Machine-learning estimates for materials that may not exist.

1. gold, La as a dilute alloying solute: ML-r2SCAN heat of solution ΔH_sol from the pure element -2.16 eV